Machine-learning estimates, not calculations

- F-43m GaP(100) on I4mm BaSrTi2O6(110) [perovskite (100)]: surrogate r²SCAN+rVV10 work of separation 1.38 J m⁻²